# Learned estimates of DFT results for possibly hypothetical materials

We ran ML-r2SCAN on KZn2AlS4 (space group I-4, No. 82) and found that its estimated direct band gap is 3.14 eV. When Li$_{3}$SbO$_{4}$ (space group P2/c) is calculated with ML-r²SCAN+rVV10, the estimated direct band gap is 4.11 eV. We ran ML-HSE06 on Ba3CuTa2O9 (space group C2/m) and found that its estimated direct band gap is 3.97 eV. We ran ML-HSE06 on Cs$_{2}$KZrSF$_{5}$ (space group I4mm) and found that its estimated direct band gap is 5.27 eV.